# Estimates from a network trained on simulations for real and hypothetical materials

Zn<sub>2</sub>GeSiP<sub>4</sub> (space group I-4), Al<sub>Si</sub> defect, growth conditions giving the lowest defect formation energy; ML-r2SCAN with HSE06 band edges (remark: further charges may be stable); defect formation energy at mid-gap 0.03 eV
MoSeO (space group P3m1); ML-DFT-r2SCAN; high-frequency dielectric constant ε<sub>∞</sub> (r2SCAN) 11.4
PbHf0.25Sn0.75O3/BiScO3 on PbSnO3(001); an ML model of a dielectric-dependent hybrid + spin-orbit coupling (remark: this method failed a lab check); conduction band offset E<sub>c</sub>(second layer) − E<sub>c</sub>(first layer) -0.01 eV
Au(001) on SrF2(111) (fluorite structure); ML-r2SCAN+rVV10 with HSE06 band edges; electron barrier height 4.38 eV
InOY2Zr (space group P4/mmm), (112) facet; ML-DFT-r2SCAN; work function 3.42 eV
amorphous silicon scandium oxide (Sc/(Si+Sc) = 0.31); ML-DFT-r2SCAN (remark: a learned potential made the glass); formation energy per atom (ΔE<sub>f</sub>) -3.12 eV per atom
R-3m TlBiTe2(0001) on Cmc21 Bi2GeO5(100); ML-r2SCAN+rVV10 (remark: this method failed a lab check); W<sub>sep</sub> 0.34 J m-2
amorphous titanium tantalum niobium oxide (Ta/(Ti+Ta+Nb) = 0.35, Nb/(Ti+Ta+Nb) = 0.18); ML-DFT-r2SCAN (remark: a learned potential made the glass); static dielectric constant 24.6